Machine-learning estimates, not calculations

We ran ML-estimated r²SCAN+rVV10 on C40-type VSi2 (0001) with a La (001) overlayer (remark: this method has passed no lab check, and failed one on pairs that react) and found that its ideal work of separation (W_sep) is 2.59 J m-2. When a TbAs (100)/InGaO3 (0001) stack is calculated with ML-estimated r²SCAN+rVV10 (remark: this method failed a lab check: work of separation), the separation work is 1.21 J m-2. When a PtSi (011)/MnGa (001) stack is calculated with ML-estimated r²SCAN+rVV10, the separation work is 3.13 J m-2. We ran ML-estimated r²SCAN+rVV10 on a Sc5Ge3 (0001)/Ta2AlC (0001) stack and found that its separation work is 3.76 J m-2. When a NdGa2 (0001)/ZrSe2 (0001) stack is calculated with ML-estimated r²SCAN+rVV10 (remark: this method failed a lab check: work of separation), the separation work is 1.73 J m-2. We ran ML-estimated r²SCAN+rVV10 on Pnnm Pd2B(101) on P63mc ZnO(11-20) (remark: this method failed a lab check: work of separation) and found that its separation work is 1.46 J m-2. We ran ML-estimated r²SCAN+rVV10 on a Tb (0001)/La2GeI2 (0001) stack (remark: this method failed a lab check: work of separation) and found that its separation work is 0.69 J m-2. We ran ML-estimated r²SCAN+rVV10 on Im-3m V(100) on Immm V3B4(001) and found that its separation work is 7.01 J m-2. When monazite-type LaPO4 (001) with an Al (001) overlayer is calculated with ML-estimated r²SCAN+rVV10 (remark: this method failed a lab check: a work of adhesion's change between two substrates), the ideal work of separation (W_sep) is 0.68 J m-2. We ran ML-estimated r²SCAN+rVV10 on a BaMg2Bi2 (0001)/AgLaOS (102) stack and found that its separation work is 1.07 J m-2. When a NbRh3 (100)/V3Sn (100) stack is calculated with ML-estimated r²SCAN+rVV10, the separation work is 4.81 J m-2. We ran ML-estimated r²SCAN+rVV10 on FeB-type TiSi (110) with an Y (0001) overlayer (remark: this method has passed no lab check, and failed one on pairs that react) and found that its ideal work of separation (W_sep) is 2.58 J m-2. We ran ML-estimated r²SCAN+rVV10 on a SiO2 (100) [P4_12_12]/CaGeN2 (110) stack and found that its separation work is 2.32 J m-2. When a FePt (100)/V2C (111) stack is calculated with ML-estimated r²SCAN+rVV10, the separation work is 4.89 J m-2. We ran ML-estimated r²SCAN+rVV10 on a NiSi2 (111)/KErTe2 (11-20) stack (remark: this method failed a lab check: work of separation) and found that its separation work is 0.79 J m-2. When a Hf2S (0001)/NaTmS2 (10-14) stack is calculated with ML-estimated r²SCAN+rVV10 (remark: this method failed a lab check: work of separation), the separation work is 2.02 J m-2.